Surrogate-model predictions

Within ML-predicted r2SCAN, Ti in interstitial configuration in charge state +4 in SiC (4H) is found to have a long-range migration barrier of 2.43 eV.